These calculated values have been blurred a little, so none is exact.

Our approximate r²SCAN+rVV10 with HSE06 band edges estimate of the CBO (NaCl relative to Bi2S3) for NaCl(110) on a Bi2S3(100) substrate is about 2.7 eV.
For a vacancy–Nb defect pair (V_S–Nb_Mo) in molybdenite (molybdenum disulfide) (P63/mmc), the binding energy E_b (energy released on pairing) for neutral defects at the approximate HSE06 level of theory is -0.45 eV.
For the 3D migration energy E_m (upper bound) for F hopping between interstitial positions in corundum alumina (+1 charge state) (remark: At the highest saddle the closed shell isn't the lowest electronic state), the approximate r2SCAN value is 2.7 eV.
Note on Sb2Te3(0001) on a Zr3GeO8(001) substrate: VBO (Sb2Te3 relative to Zr3GeO8) with approximate r²SCAN+rVV10 with HSE06 band edges is about 4.19 eV.
For the n-SBH change of Se for Si in plane 1 (site 1, with 2 Ge and 2 Si as neighbours) at a contact of amorphous Ti0.50(Si,Ge)0.50 on Si0.5Ge0.5, sample 11, approximate HSE06+SOC yields -0.3 eV.
For the segregation energy per point defect for the Si-doped Cu Σ5(210) GB (tight-site substitution, 2× cell), the approximate r2SCAN value is about 0.4 eV.
The energy for Ga-site substitution in the second GaAs atomic layer with respect to the main interfacial site obtained with approximate r2SCAN for Sn substituting for Al or Ga at the AlAs/GaAs(001) interface (1.56×10¹⁴ cm⁻²) is about 0.00 eV.
